Estimates from a network trained on simulations (not first-principles results)

We ran ML-r²SCAN on Sc3BiO6 (No. 148) and found that its static dielectric constant is 28. We ran ML-r²SCANh on Sr2CuZn2P3 (R3) and found that its static dielectric constant is 17. When SrNiSi2O6 (C2/c) is calculated with ML-r²SCAN+U, with HSE06's ε∞, the static dielectric constant is 8. When KFeMo2O8 (No. 164) is calculated with ML-r²SCAN+U and HSE06, the static dielectric constant is 9. We ran ML-r²SCAN on AgIn3As2Se2 (No. 115) and found that its static dielectric constant is 14. When magnesium indium selenide (No. 66) is calculated with ML-r²SCAN and r²SCAN+rVV10, the static dielectric constant is 11. When Eu2GeMoO8 (No. 82) is calculated with ML-r²SCAN and HSE06, the static dielectric constant is 16. We ran ML-r²SCAN+U and HSE06 on ordered Na0.5Li0.5MnF3 (No. 146) and found that its static dielectric constant is 8. When SrC2O5 (No. 33) is calculated with ML-HSE, the static dielectric constant is 6.2. When Li4Si2Se3O11 (No. 15) is calculated with ML-r²SCAN, the static dielectric constant is 6.5. When MoOS (No. 186) is calculated with ML-r²SCAN and r²SCAN+rVV10, the static dielectric constant is 12. We ran ML-r²SCAN on Na2Si5W6O23 (No. 1) and found that its static dielectric constant is 11. We ran ML-r²SCAN on lithium cesium sulfate (No. 62) and found that its static dielectric constant is 6.2. When ordered BeSe0.25S0.75 (No. 31) is calculated with ML-r²SCAN, the static dielectric constant is 7. When Ba7CoV6O21Cl4 (Cmcm) is calculated with ML-r²SCAN+U, the static dielectric constant is 12. When BaZn4O5 (P21) is calculated with ML-r²SCAN, the static dielectric constant is 13. We ran ML-r²SCAN and r²SCAN+rVV10 on ordered Mg0.5Cd0.5In2Se2S2 (No. 216) and found that its static dielectric constant is 12. We ran ML-r²SCAN and r²SCAN+rVV10 on SnO2(N2O4) (No. 29) and found that its static dielectric constant is 7. We ran ML-r²SCAN on BaTiSiO5 (No. 9) and found that its static dielectric constant is 26. We ran ML-r²SCAN on Ba2ZnHfS5 (No. 160) and found that its static dielectric constant is 27. When VSe (P63/mmc) is calculated with ML-r²SCAN and HSE06, the static dielectric constant is 10. We ran ML-r²SCAN and r²SCAN+rVV10 on BaLaNaTe3 (No. 63) and found that its static dielectric constant is 13. We ran ML-r²SCAN on BaNiSiO4 (No. 8) and found that its static dielectric constant is 10. We ran ML-r²SCAN on ordered CuBSe1.5S0.5 (No. 5) and found that its static dielectric constant is 10. When TiBe2Ge2RuO10 (Cmmm) is calculated with ML-r²SCAN, with HSE06's ε∞, the static dielectric constant is 19. We ran ML-r²SCAN on Ba3Sc2WO9 (No. 164) and found that its static dielectric constant is 34. We ran ML-r²SCAN on La6Nd3NbV2Cd3O24 (No. 63) and found that its static dielectric constant is 25. We ran ML-r²SCAN and HSE06 on LaAu2O4 (No. 15) and found that its static dielectric constant is 13. When SrNb2O6 (Cm) is calculated with ML-r²SCAN, the static dielectric constant is 66. When AlSb3Se6 (No. 11) is calculated with ML-r²SCAN+rVV10, with PBEsol+U's ε∞, the static dielectric constant is 31. When Ga4SnSb2Te (No. 82) is calculated with ML-r²SCAN and HSE06, the static dielectric constant is 16. When SnSc4S7 (No. 31) is calculated with ML-r²SCAN, the static dielectric constant is 33.